Learned estimates of DFT results for possibly hypothetical materials (not simulated directly).

crystal; space group; theory; remark; predicted electronic band gap [eV]
AgS₃Sb; P4̄3m, cubic; ML-HSE06; -; 0.34
Se₄Y₂Zn; P6₃mc, hexagonal; ML-HSE06; -; 1.88
Ga₂MgS₄; R3, rhombohedral; ML-GW (G0W0@r2SCAN); -; 3.99
Cs4Ba2CeThS8; P2/m; ML-G0W0 with spin-orbit coupling; -; 2.75
Sb₂Te₃; Cc, monoclinic; ML-G0W0 with spin-orbit coupling; -; 0.41
CeS₄Tl₄; C2/m, monoclinic; ML-HSE06; -; 1.55
K₂MoO₉P₂; C2/c, monoclinic; ML-HSE06; -; 4.40
BrMoO₄Pr; Cmc2₁, orthorhombic; ML-HSE06; 4f levels left out; 3.21
Cu₃S₉Sc₁₃Sr₂; C2, monoclinic; ML-HSE06; -; 0.00
As₈CrGe₆NRa; Imm2, orthorhombic; ML-HSE06; -; 0.43
As₂BaHg₂; I4₁/amd, tetragonal; ML-HSE06; -; 1.28
AsLa₆P₂S₃; C2/m, monoclinic; ML-HSE06; -; 0.00
F₂RuY₂; I4/mmm, tetragonal; ML-HSE06; -; 0.00
Cs₂Pu₃Se₆; C2/m, monoclinic; ML-HSE06; -; 0.00
AsOBr3; Aem2; ML-HSE06; -; 2.96
SrLi3Ca5La3H24; P-1; ML-HSE06; -; 2.95